These calculated values have been blurred a little, so none is exact

approximate HSE06 gives Si occupying one B site next to the H interstitial in hexagonal BN a defect-pair binding energy for Si_B(+1) + H_i(-1) → Si_B–H_i(0) of 2.83 eV.

approximate HSE06 predicts that substitutional fluorine on the carbon sublattice next to interstitial nitrogen in 4H-SiC (P63mc) (remark: F_C–N_i(+2) can rearrange into a lower defect; F_C–N_i can rearrange into a lower defect) has a +2/+1 charge-state transition energy above the VBM of 0.55 eV.

approximate HSE06 predicts that the V_Sn-H_i complex in rutile SnO2 (P42/mnm) (remark: the host may rearrange around v_Sn–H_i(0); v_Sn–H_i can rearrange into a lower defect) has a transition level below conduction band (0/-2) of 0.95 eV.

approximate HSE06 predicts that a hydrogen atom at an interstitial site beside silicon substituting for indium in In0.5Ga0.5As, with In and Ga in alternate (001) planes (the real alloy is mostly random) has a Fermi-level-dependent binding energy at the valence band's top of 0.24 eV.

approximate HSE06 gives a complex of Be at a Ga site and Ti substituting for Ga in β-Ga2O3 (remark: the host may rearrange around Be_Ga–Ti_Ga(+2)) a complex binding energy, Be_Ga(+1) + Ti_Ga(+1) → Be_Ga–Ti_Ga(+2) of -0.13 eV.

approximate HSE06 predicts that the nearest-neighbour configuration of the Cl_S substitutional defect and the Cl-on-S substitution in zinc-blende ZnS (remark: the host may rearrange around Cl_S–Cl_S(0)) has a reaction energy gain for Cl_S(+1) + Cl_S(+1) + 2 e⁻ → Cl_S–Cl_S(0) of 0.99 eV.

approximate HSE06 gives the +2 state of mobile interstitial Ti in zinc-blende InP (unpaired electrons: 2) a migration barrier (in all three dimensions) of 1.28 eV.

approximate HSE06 predicts that F substituting for O immediately neighbouring the Ge vacancy in quartz-type GeO2 (remark: F_O–v_Ge can rearrange into a lower defect; v_Ge can rearrange into a lower defect) has a stabilization energy of the pair in F_O(+1) + v_Ge(-2) → F_O–v_Ge(-1) of 3.43 eV.